Task: estimate the ML-r²SCAN result for the (0001) hexagonal ZrNi₆In₂Ga₄ surface (P6/mmm).
Answer: r2SCAN-calculated adsorption energy E_ads for CO -1.53 eV

Q: What does ML-r²SCAN give for the (111) cubic Mg₃S₄ surface (Fd-3m)?
A: The ΔE_O* (r2SCAN) is 0.97 eV.

Task: estimate the ML model of the study of adsorption in HSE06+D4 (starting from r2SCAN's structures) result for the (110) surface of La3ScC8 (Pn-3m).
Answer: E_ads of CO (HSE06+D4) -1.47 eV

Task: estimate the ML-r²SCAN result for the (100) surface of SmTa4N (C2/c).
Answer: ΔE_O* (r2SCAN) -3.24 eV